Surrogate-model predictions for materials that may not exist (not first-principles results)

We ran ML-HSE06 on the (11-23) surface of PdInF5 (R3) (from the bulk band edges) and found that its VBM depth below vacuum is 9.09 eV.

We ran an ML model of a dielectric-dependent hybrid+SOC on the BaSnO<sub>3</sub>/Ba<sub>0.5</sub>Sr<sub>0.5</sub>HfO<sub>3</sub> heterojunction on a (001) PbZrO<sub>3</sub> substrate (remark: this method failed a lab check) and found that its conduction band discontinuity ΔE<sub>c</sub> (positive if higher in Ba<sub>0.5</sub>Sr<sub>0.5</sub>HfO<sub>3</sub>) is 3.02 eV.

We ran ML-r2SCAN on Nb in dilute solid solution in hexagonal Sn (P6<sub>3</sub>/mmc) and found that its enthalpy of dissolution of the solute from its elemental form is 2.34 eV.

We ran an ML model of an optimally tuned hybrid with spin-orbit coupling on monoclinic Ga<sub>2</sub>Al<sub>3</sub>B<sub>3</sub>O<sub>12</sub> (C2/c) and found that its estimated bandgap energy is 8.29 eV.

When rhombohedral K<sub>3</sub>LiTl<sub>6</sub>Br<sub>8</sub>Cl<sub>2</sub> (R-3m) is calculated with ML-r2SCAN+rVV10, the m<sub>e</sub>* is 0.54 m₀.

When monoclinic Ac<sub>4</sub>Ta<sub>6</sub>In<sub>2</sub>GeTe<sub>15</sub> (Cm) is calculated with ML-PBEsol, the shear modulus is 22.1 GPa.

We ran ML-r2SCAN+U+rVV10 on monoclinic SnHPO<sub>3</sub>·H<sub>2</sub>O (Cc) and found that its E<sub>form</sub> is -1.47 eV atom⁻¹.

We ran ML-HSE06 on orthorhombic WMoO<sub>2</sub>S<sub>2</sub> (Pmc2<sub>1</sub>) and found that its estimated bandgap energy is 1.62 eV.

When triclinic Li<sub>6</sub>Ca<sub>3</sub>AmIF<sub>13</sub> (P-1) is calculated with ML-HSE06, the ε<sub>∞</sub> is 2.38.

We ran ML-r2SCAN+rVV10 on P6<sub>3</sub>/mmc CaIn<sub>2</sub>P<sub>2</sub> (0001) deposited on Cmce BaSiN<sub>2</sub> (010) (remark: this method failed a lab check) and found that its ideal work of separation (W<sub>sep</sub>) is 0.64 J/m^2.

When cubic Na<sub>3</sub>VSb<sub>2</sub>Se<sub>6</sub> (P2<sub>1</sub>3) is calculated with ML-r2SCAN+rVV10, the valence-band hole effective mass is 3.5 m₀.

When the InAs<sub>0.875</sub>Sb<sub>0.125</sub>/InAs<sub>0.75</sub>P<sub>0.25</sub> heterojunction on a (001) InP substrate is calculated with ML-HSE06+SOC (remark: this method failed a lab check), the conduction band discontinuity ΔE<sub>c</sub> (positive if higher in InAs<sub>0.75</sub>P<sub>0.25</sub>) is 0.11 eV.

We ran ML-r2SCAN on Cs3Ba2Cl2F5 (I4/mmm) and found that its shear modulus is 10.3 GPa.

When amorphous GaGeAsS (atomic ratio Ga:Ge:As:S = 14:8:48:30) is calculated with an ML model of a learned potential, the dens. is 4.04 g/cc.

We ran ML-r2SCAN+rVV10 on Fm-3m Pt (111) deposited on I4/mmm Mn<sub>2</sub>Au (110) (remark: this method failed a lab check) and found that its ideal work of separation (W<sub>sep</sub>) is 4.29 J/m^2.

When monoclinic ZnPTeO<sub>5</sub>F (P2<sub>1</sub>) is calculated with ML-HSE06, the estimated bandgap energy is 5.43 eV.

We ran ML-r2SCAN on Mg3CoGa2In3 (P-62m) and found that its shear modulus is 30.0 GPa.

When the rhombohedral NaTi<sub>8</sub>O<sub>13</sub> (10-11) surface (R-3) is calculated with ML-r2SCAN, the work function Φ is 3.26 eV.

We ran ML-HSE06+SOC on GaAs0.0625Sb0.9375/Ge on In0.375Al0.625As(110) (remark: this method failed a lab check) and found that its valence band discontinuity ΔE<sub>v</sub> (positive if higher in GaAs<sub>0.0625</sub>Sb<sub>0.9375</sub>) is 0.25 eV.

When amorphous Si<sub>21.7</sub>Y<sub>7.5</sub>Al<sub>6.4</sub>O<sub>64.3</sub> is calculated with ML-r2SCAN (remark: a learned potential made the glass), the low-frequency dielectric constant is 7.03.

When a Ta<sub>5</sub>B<sub>6</sub> contact to 3C-SiC (001) is calculated with ML-r2SCAN, the interface energy is 2.11 J/m^2.

When monoclinic GaTaO<sub>4</sub> (C2/m) is calculated with ML-r2SCAN, the ion-clamped dielectric constant (r²SCAN) is 3.93.

We ran ML-HSE06+SOC on the In<sub>0.6875</sub>Ga<sub>0.3125</sub>As/In<sub>0.4375</sub>Al<sub>0.5</sub>Ga<sub>0.0625</sub>As heterojunction on a (001) InP substrate (remark: this method failed a lab check) and found that its conduction band discontinuity ΔE<sub>c</sub> (positive if higher in In<sub>0.4375</sub>Al<sub>0.5</sub>Ga<sub>0.0625</sub>As) is 0.62 eV.

When Zn<sub>Zr</sub> in tetragonal Ca<sub>4</sub>Zr<sub>3</sub>O<sub>10</sub> (I4/mmm) is calculated with ML-r2SCAN with HSE06 band edges (remark: further charges may be stable), the charge-state transition level (1−/0) referenced to the VBM is 1.09 eV.